Machine-learning estimates, not calculations

Compound & Method & Remark & Result \\
\hline
Bi$_4$Ge$_3$O$_{12}$(110) [I$\bar{4}$3d] on PbS(110) [Fm$\bar{3}$m] & surrogate r²SCAN+rVV10 & - & work of interfacial separation 0.8 J/m^2 \\
Pnma HfSi(001) on C2/c Ta6S(001) & surrogate r²SCAN+rVV10 & - & work of interfacial separation 3.9 J/m^2 \\
Im-3m Ta(100) on P-3m1 PtSe2(0001) & surrogate r²SCAN+rVV10 & - & work of interfacial separation 2.8 J/m^2 \\
Nd(0001) [P6$_3$/mmc] on SiO$_2$(10$\bar{1}$1) [P3$_2$21] & surrogate r²SCAN+rVV10 & this method failed a lab check: work of separation & work of interfacial separation 2.5 J/m^2 \\
NbRh$_3$(110) [Pm$\bar{3}$m] on GdGaO$_3$(001) [Pnma] & surrogate r²SCAN+rVV10 & this method failed a lab check: work of separation & work of interfacial separation 2.7 J/m^2 \\
C2/m Ni3Sn4(001) on C2221 BaNb2O6(021) & surrogate r²SCAN+rVV10 & this method failed a lab check: work of separation & work of interfacial separation 0.6 J/m^2 \\
Nb$_3$B$_4$(001) [Immm] on BaS$_3$(001) [P$\bar{4}$2$_1$m] & surrogate r²SCAN+rVV10 & this method failed a lab check: work of separation & work of interfacial separation 3.1 J/m^2 \\
LaPd$_3$(100) [Pm$\bar{3}$m] on MgSe$_2$(100) [Pa$\bar{3}$] & surrogate r²SCAN+rVV10 & this method failed a lab check: work of separation & work of interfacial separation 2.3 J/m^2 \\
CaZn$_2$P$_2$(10$\bar{1}$1) [P$\bar{3}$m1] on Nd$_2$O$_3$(0001) [P$\bar{3}$m1] & surrogate r²SCAN+rVV10 & - & work of interfacial separation 0.8 J/m^2 \\
Nd(0001) [P6$_3$/mmc] on Nb$_4$O$_5$(201) [P4$_2$/nmc] & surrogate r²SCAN+rVV10 & - & work of interfacial separation 2.3 J/m^2 \\
YGe(111) [Cmcm] on PrMg(111) [Pm$\bar{3}$m] & surrogate r²SCAN+rVV10 & - & work of interfacial separation 1.7 J/m^2 \\
NiS(11$\bar{2}$0) [R3m] on LaMg(110) [Pm$\bar{3}$m] & surrogate r²SCAN+rVV10 & - & work of interfacial separation 3.2 J/m^2 \\
Nb$_2$GaC(0001) [P6$_3$/mmc] on NaCl(100) [Fm$\bar{3}$m] & surrogate r²SCAN+rVV10 & this method failed a lab check: work of separation & work of interfacial separation 0.4 J/m^2 \\
R-3m AgScO2(0001) on P-6c2 BaTiSi3O9(0001) & surrogate r²SCAN+rVV10 & - & work of interfacial separation 1.4 J/m^2 \\
Li(110) on Ta$_3$N$_5$(110) & surrogate r²SCAN+rVV10 & this method failed its lab check & work of separation (WoS) 1.7 J/m^2 \\
P6/mmm FeSn(0001) on Pnma BaCl2(001) & surrogate r²SCAN+rVV10 & this method failed a lab check: work of separation & work of interfacial separation 0.5 J/m^2 \\
Al(111) [Fm$\bar{3}$m] on Ba$_3$SnO(100) [Pm$\bar{3}$m] & surrogate r²SCAN+rVV10 & - & work of interfacial separation 1.3 J/m^2 \\
Nb$_3$Au(111) [Pm$\bar{3}$n] on ZnS(0001)B [P6$_3$mc] & surrogate r²SCAN+rVV10 & this method failed a lab check: work of separation & work of interfacial separation 2.5 J/m^2 \\
SiSe$_2$(100) [Ibam] on As$_2$Te$_3$(100) [C2/m] & surrogate r²SCAN+rVV10 & - & work of interfacial separation 0.2 J/m^2 \\
Ag(110) [Fm$\bar{3}$m] on AgCoO$_2$(10$\bar{1}$0) [P6$_3$/mmc] & surrogate r²SCAN+rVV10 & this method failed a lab check: work of separation & work of interfacial separation 1.2 J/m^2 \\
Pm-3m FeNi3(111) on Fm-3m LaS(100) & surrogate r²SCAN+rVV10 & - & work of interfacial separation 2.2 J/m^2 \\
LaNi$_2$(111) [Fd$\bar{3}$m] on W(100) [Im$\bar{3}$m] & surrogate r²SCAN+rVV10 & - & work of interfacial separation 3.5 J/m^2 \\
MoO$_2$(100) [P4$_2$/mnm] on SrSi$_6$N$_8$(100) [Imm2] & surrogate r²SCAN+rVV10 & this method failed a lab check: work of separation & work of interfacial separation 2.8 J/m^2 \\
Pnma La2TiO5(100) on I41/a SrZnF4(001) & surrogate r²SCAN+rVV10 & - & work of interfacial separation 1.4 J/m^2 \\
HoAs(100) [Fm$\bar{3}$m] on CuInS$_2$(110) [I$\bar{4}$2d] & surrogate r²SCAN+rVV10 & this method failed a lab check: work of separation & work of interfacial separation 0.9 J/m^2 \\
F-43m AlAs(110) on I-42d AgGaS2(103) & surrogate r²SCAN+rVV10 & - & work of interfacial separation 0.9 J/m^2 \\
Fm-3m Pd(100) on P63/mmc Be(10-10) & surrogate r²SCAN+rVV10 & - & work of interfacial separation 4.7 J/m^2 \\
I-4 ZnGa2Se4(100) on P2/c ZnWO4(010) & surrogate r²SCAN+rVV10 & - & work of interfacial separation 0.2 J/m^2 \\
SnSe$_2$(0001) [P$\bar{3}$m1] on PbTi$_3$O$_7$(001) [P2$_1$/m] & surrogate r²SCAN+rVV10 & - & work of interfacial separation 0.4 J/m^2 \\
Na(100) [Im$\bar{3}$m] on V$_8$N(100) [P4$_2$/mnm] & surrogate r²SCAN+rVV10 & - & work of interfacial separation 1.3 J/m^2 \\
Ru(0001) [P6$_3$/mmc] on Pt$_2$Te$_3$(0001) [R$\bar{3}$m] & surrogate r²SCAN+rVV10 & - & work of interfacial separation 2 J/m^2 \\
Nb$_3$Pt(111) [Pm$\bar{3}$n] on TaC(100) [Fm$\bar{3}$m] & surrogate r²SCAN+rVV10 & - & work of interfacial separation 3.4 J/m^2 \\